ML-r²SCAN gives Y$_{6}$Rh$_{5}$Cu (space group Cmmm) a plasma frequency of 4.30 eV.